# Estimates from a network trained on simulations for possibly hypothetical materials (not first-principles results)

crystal & symmetry & system & functional & remark & result \\
\hline
HfSnCl6 & R-3 & - & ML-hybrid DFT (HSE06) & - & estimated band gap 3.71 eV \\
YMo2SbO9 & #15 & N(O) & ML-DD-RSH-CAM & further charges may be stable & transition level above valence band (0/-1) 2.30 eV \\
amorphous Nb80Hf9Y7Ba4 oxide & - & - & ML-r²SCAN with HSE06's shift & a learned potential made the glass; this method failed a lab check & estimated Tauc gap 4.24 eV \\
CeDyS3 (cerium dysprosium sulfide) & #62 & - & ML-DFT (r2SCAN) & - & shear modulus 38.6 GPa \\
Na4TaP3 (sodium tantalum phosphide) & #73 & - & ML-DFT (r2SCAN) & - & electron effective mass 1.35 m_e \\
CaLi2SnSe4 & I222 & (001) surface & ML-r²SCAN+rVV10 & - & surface energy 0.43 J/m2 \\
BaBi2F8 & P1 & - & ML-r²SCAN and HSE06 & - & electronic permittivity 2.92 \\
P63/mmc V2AlC(10-10) on a P-3m1 CaMg2N2(0001) substrate & - & - & ML-r²SCAN+rVV10 & this method failed a lab check & work of separation 1.11 J/m² \\
MgV4O10 & Pm & - & ML-r²SCAN+U and HSE06 & - & static dielectric constant 14.6 \\
F-43m GaAs(100)/Cmcm MgTi2O5(001) heterointerface & - & - & ML-r²SCAN+rVV10 with HSE06 band edges & - & valence offset (film less substrate) 3.54 eV \\
InGaSb (43.75% In)/AlGaSb (18.75% Al) interface on a (001) InP substrate & - & - & ML-HSE06 with spin–orbit coupling & this method failed a lab check & hole barrier from the first layer into the second 0.24 eV \\
Sc3InP3RhO4 & #140 & - & ML-hybrid DFT (HSE06) & - & estimated band gap 0.00 eV \\
MgBeZn4H12 (magnesium beryllium zinc hydride) & #12 & (201) face & ML-DFT (r2SCAN) & - & ionization potential 6.65 eV \\
intermetallic TaCuAu & #187 & - & ML-DFT (r2SCAN) & - & estimated band gap 0.00 eV \\
Hf6Ge2C & Fm-3m & - & ML-r²SCAN, quasi-harmonic to first order & - & mean linear thermal expansion at 300 K by r2SCAN 7.8 10⁻⁶/K \\
amorphous Nb2Sr2O7 on Si & - & - & ML-r²SCAN with hybrid band edges & a learned potential made the glass; this method failed a lab check & electron barrier 0.88 eV \\
intermetallic PtAu5Cu2 & #139 & - & ML-DFT (r2SCAN) & - & plasma frequency 6.66 eV \\
P63/mmc Nb4AlC3(0001) contact on F-43m GaSb(111)A & - & - & ML-r²SCAN+rVV10 with HSE06 band edges & this method failed a lab check & electron barrier 0.45 eV \\
amorphous Mg0.9In0.1Ox & - & - & ML-DFT (r2SCAN) & a learned potential made the glass & static dielectric constant 10.6 \\
intermetallic VZn7FeRh7 (110) surface & #139 & - & ML-RPBE & - & surface energy 1.54 J/m2 \\
ZnMgSi2N4 & #82 & V(N)^0, N-rich limit & ML-DFT (r2SCAN) & - & formation energy 5.37 eV \\
LaBiS3 (lanthanum bismuth sulfide) & #14 & - & ML-DFT (r2SCAN) & - & hole mass 0.97 m_e \\
PdTe2/1L PtS2 junction & - & - & ML-r²SCAN+rVV10 with HSE06 band edges & this method failed a lab check & electron barrier 0.74 eV \\
amorphous Ni34Fe54B6Ti6 & - & - & ML-DFT (r2SCAN) & a learned potential made the glass; the modulus is about 15% above a fully relaxed glass's & Young's modulus 138 GPa \\